Estimated by a model fitted to DFT

Crystal & Symmetry & Case & Functional & Migration barrier [eV] \\
\hline
fcc gold & - & migration of the Ag_Au–v_Au pair & estimated r²SCAN & 0.85 \\
Al2O3 & C2/m & Zr migration by the interstitial mechanism, θ-phase, charge 0 & ML-r²SCAN & 1 \\
tetragonal zirconia & - & interstitial tin (Sn_i) diffusion, 2+ charge state & ML-r²SCAN & 1.79 \\
bulk 2H-tungsten diselenide & - & interstitial arsenic (As_i) diffusion, 1+ charge state & estimated r²SCAN & 0.95 \\
3C-silicon carbide & - & migration of the As_Si–v_Si pair, 2- charge state & ML-estimated r²SCAN & 3.33 \\
YF3 & Pnma & S migration by the interstitial mechanism, orthorhombic, charge +2 & ML-HSE06 & 1.25 \\
BAs & F-43m & Nb migration by the interstitial mechanism, zinc-blende, charge +1 & surrogate r²SCAN & 2.75 \\
Si & Fd-3m & As migration by the vacancy mechanism, diamond-cubic, on Si's site, paired with a vacancy of Si, charge +1 & surrogate r²SCAN & 1.07 \\
GeO2 & P42/mnm & S migration by the interstitial mechanism, rutile, charge -2 & surrogate HSE06 & 0.71 \\
ZnSe & F-43m & Mn migration by the interstitial mechanism, zinc-blende, charge +2 & estimated r²SCAN & 0.54 \\
rutile tin dioxide & - & interstitial platinum (Pt_i) diffusion, neutral charge state & ML-estimated HSE06 & 0.8 \\
rock salt magnesium oxide & - & interstitial arsenic (As_i) diffusion, neutral charge state & surrogate r²SCAN & 0.66 \\
wurtzite aluminum nitride & - & migration of the I_N–v_N pair, 3+ charge state & ML-predicted r²SCAN & 4.48 \\
zinc blende boron nitride & - & migration of the Na_B–v_B pair, 5- charge state & ML-predicted HSE06 & 3.51 \\
HfO2 & Pca21 & Cr migration by the interstitial mechanism, polar orthorhombic, charge +6 & surrogate r²SCAN & 2.35 \\
garnet YAG & - & interstitial iodine (I_i) diffusion, 1- charge state & surrogate HSE06 & 1.09 \\
tetragonal strontium titanate & - & interstitial barium (Ba_i) diffusion, 2+ charge state & surrogate r²SCAN & 1.61 \\
zinc blende ZnTe & - & migration of the Be_Zn–v_Zn pair, 2- charge state & ML-predicted HSE06 & 1.48 \\
hcp ruthenium & - & migration of the P_Ru–v_Ru pair & surrogate r²SCAN & 1.77 \\
ZnS & F-43m & Ta migration by the interstitial mechanism, zinc-blende, charge +2 & ML-estimated HSE06 & 1.27 \\
wurtzite zinc oxide & - & migration of the Ge_Zn–v_Zn pair, 2- charge state & surrogate HSE06 & 1.37 \\